* tetragonal C2KO6Pr (P-4m2, no. 115): ML-r²SCAN hole mass 2.99 m_e
* monoclinic AgBO6Si2 (C2/c, no. 15): ML-r²SCAN hole mass 7.5 m_e
* monoclinic Dy2LiMn6O13S2 (P21/c, no. 14): ML-r²SCAN hole mass 13.1 m_e
* tetragonal NbO6Sn2 (P42nm, no. 102): ML-r2SCAN+U hole mass 3.16 m_e
* RhSeF (P3m1): ML-r2SCAN+rVV10 hole mass 1.31 m_e
* monoclinic Hf3La2O9 (C2/m, no. 12): ML-r²SCAN hole mass 2.65 m_e
* triclinic C12H9BrN4O (P-1, no. 2): ML-r2SCAN+rVV10 hole mass 7.3 m_e
* monoclinic CoNaNiO6V (C2, no. 5): ML-r2SCAN+U hole mass 4.4 m_e
* orthorhombic As2KPRb (Fmmm, no. 69): ML-r2SCAN+rVV10 hole mass 0.56 m_e
* rhombohedral Br6In2TlY (R3, no. 146): ML-r2SCAN+rVV10 hole mass 2.09 m_e
* Al4(P2S6)3 (P3m1): ML-r2SCAN+rVV10 hole mass 1.52 m_e
* tetragonal Cl6CuTi (I4/mmm, no. 139): ML-r²SCAN hole mass 2.44 m_e